A fitted model's guesses for materials that may not exist (not calculations).

an ML model of a dielectric-dependent hybrid + SOC predicts that the β-Al1.5In0.5O3/β-Al0.75Ga1.25O3 heterojunction, pseudomorphic on β-Al0.25In0.25Ga1.5O3(001) (remark: this method failed a lab check) has a band offset VBM(first layer) − VBM(second layer) of -0.2 eV.
ML-DFT-r2SCAN predicts that ScPt4Te8 (No. 166) has an elastic shear modulus of 23 GPa.